Surrogate-model predictions

Within ML-estimated HSE06, a Fe_i interstitial beside B on the Ga site in wurtzite GaN in P63mc is found to have an association energy for B_Ga(0) + Fe_i(+3) → B_Ga–Fe_i(+3) of 1.28 eV.
An extra, interstitial copper atom beside magnesium in place of one scandium atom in bixbyite Sc2O3 was studied in ML-HSE06, where its binding energy associated with Mg_Sc(-1) + Cu_i(+2) → Mg_Sc–Cu_i(+1) equals 1.02 eV.
Within estimated HSE06, the 1NN complex of substitutional Ta on the Si site with a single Ge vacancy in zinc-blende SiGe (an ordered alloy) is found to have a binding energy (positive if they attract) (Ta_Si(0) + v_Ge(-2) → Ta_Si–v_Ge(-2)) of 2.19 eV.
La substituting for Zr paired with a vacant Zr site in HfZrO4 in Pc (an ordered alloy) was studied in ML-HSE06, where its association energy for La_Zr(0) + v_Zr(0) → La_Zr–v_Zr(0) equals 1.23 eV.